These calculated values have been blurred a little, so none is exact

Formula; System; Functional; Remark; Pairing energy (Sr_Hf^{0} + Zr_Hf^{0} -> (Sr_Hf–Zr_Hf)^{0}, > 0 is attractive) [eV]
m-hafnium dioxide; defect pair of zirconium at the hafnium position and strontium at the hafnium position; approximate HSE06; the host may rearrange around Sr_Hf(0); -0.82